These calculated values have been blurred a little, so none is exact

approximate HSE06 run on bixbyite In2O3 [Ia-3], Ga on In's site next to Ga on In's site finished: (+1/0) donor level above the valence band = 0.26 eV
approximate HSE06 run on monoclinic ZrO₂, Mg substitutional on Zr adjacent to a Nb substitutional on Zr (Mg_Zr–Nb_Zr) finished: (−2/−3) triple acceptor level above the valence band = 5.3 eV
approximate HSE06 run on wurtzite AlN, Ca substitutional on Al adjacent to an Y substitutional on Al (Ca_Al–Y_Al) finished: (0/−1) acceptor level above the valence band = 0.93 eV
approximate HSE06 run on zincblende InP [F4̄3m], Se substitutional on P adjacent to a Sn substitutional on In (Se_P–Sn_In) finished: (+1/0) donor level above the valence band = 1.65 eV
approximate HSE06 run on 4H-SiC [P63mc], B on Si's site next to Ge on Si's site (remark: at or just beyond a band edge in HSE06) finished: (+1/0) donor level above the valence band = 0.12 eV
approximate HSE06 run on m-HfO₂, C substitutional on O adjacent to a Ta substitutional on Hf (C_O–Ta_Hf) (remark: at or just beyond a band edge in HSE06) finished: (−2/−3) triple acceptor level above the valence band = 5.94 eV
approximate HSE06 run on c-Si, Al on a lattice site adjacent to In on a lattice site (Al_Si–In_Si) finished: (−1/−2) double acceptor level above the valence band = 1.32 eV
approximate HSE06 run on β-Ga2O3 [C2/m], Ga vacancy (remark: the host may rearrange around v_Ga(-2); v_Ga can rearrange into a lower defect) finished: (−1/−2) double acceptor level above the valence band = 2.31 eV
approximate HSE06 run on α-Al₂O₃ [R3̄c], C substitutional on Al adjacent to a Zn substitutional on Al (C_Al–Zn_Al) finished: (+1/0) donor level above the valence band = 1.23 eV